{"compound": "monoclinic Sr4Ca5Gd2Nb2O17", "space_group": "P21/c", "system": "evaluated at temperature T = 300 K", "method": "ML-r²SCAN", "lattice thermal conductivity without isotope scattering [W m⁻¹ K⁻¹]": 1.9}
{"compound": "InSnSiN3", "space_group": "Cc", "method": "ML-r²SCAN+rVV10, quasi-harmonic to first order", "αV/3 at room temperature (r2SCAN) [ppm/K]": 5}
{"compound": "amorphous Al0.6Zr0.4O1.46N0.16 deposited on AlGaAs2", "method": "ML-r²SCAN with hybrid band edges", "remark": "a learned potential made the glass; this method failed a lab check", "conduction band discontinuity (Al0.6Zr0.4O1.46N0.16 relative to AlGaAs2) [eV]": 1.1}
{"compound": "film of Bi(0001) on LiCl(001)", "method": "ML-r²SCAN+rVV10 with HSE06 band edges", "Schottky barrier height for electrons [eV]": 4.0}